Estimates from a network trained on simulations for known or invented materials.

* CuYBaO3 (No. 14), vacancy on the oxygen sublattice: ML-HSE (remark: further charges may be stable) (+1/0) charge transition level above the VBM 1.85 eV
* ScBeRbSe3 (No. 215), selenium-site aluminum: ML-r2SCAN with HSE06 band edges (remark: further charges may be stable) (+1/0) charge transition level above the VBM 1.59 eV
* PdGeO4 (No. 12), germanium-site antimony: ML-r2SCAN+rVV10 with HSE06 band edges (remark: further charges may be stable) (+1/0) charge transition level above the VBM 2.30 eV
* Ir2SrP2 (No. 154), strontium-site lithium: ML-DD-RSH-CAM (remark: further charges may be stable) (+1/0) charge transition level above the VBM 0.01 eV
* In2AsP (P-4m2), Mn on In's site: ML-r2SCAN+rVV10 with HSE06 band edges (remark: further charges may be stable) (+1/0) charge transition level above the VBM 0.08 eV
* BeO (P63mc), V on Be's site: ML-HSE (remark: further charges may be stable) (+1/0) charge transition level above the VBM 5.27 eV
* ZnCaGe2N4 (I-4), N vacancy: ML-DD-RSH-CAM (remark: further charges may be stable) (+1/0) charge transition level above the VBM 2.77 eV
* K3HoP2O8 (No. 11), potassium-site barium: ML-r2SCAN with HSE06 band edges (remark: further charges may be stable; 4f levels left out) (+1/0) charge transition level above the VBM 6.22 eV
* Li2Zn(H2V2O7)2·2H2O (P-1), Zn on Li's site: ML-r2SCAN with HSE06 band edges (remark: further charges may be stable) (+1/0) charge transition level above the VBM 3.12 eV
* Tl4WO5 (I4), Cl on O's site: ML-HSE (remark: further charges may be stable) (+1/0) charge transition level above the VBM 2.04 eV
* ZnSrAsF (No. 129), antisite arsenic on the fluorine sublattice: ML-r2SCAN with HSE06 band edges (remark: further charges may be stable) (+1/0) charge transition level above the VBM 0.55 eV
* Bi4Au3Y3 (No. 220), bismuth-site arsenic: ML-HSE (remark: further charges may be stable) (+1/0) charge transition level above the VBM 0.08 eV
* RhBiSe (No. 198), selenium-site fluorine: ML-r2SCAN with HSE06 band edges (remark: further charges may be stable) (+1/0) charge transition level above the VBM 0.69 eV
* Cd9Ba2Se4S7 (No. 8), native selenium interstitial: ML-HSE (remark: further charges may be stable) (+1/0) charge transition level above the VBM 0.46 eV
* As2Te2Se (No. 14), tellurium-site fluorine: ML-r2SCAN+rVV10 with HSE06 band edges (remark: further charges may be stable) (+1/0) charge transition level above the VBM 0.65 eV
* AlSnAsO4 (R3m), interstitial O: ML-HSE (remark: further charges may be stable) (+1/0) charge transition level above the VBM 0.62 eV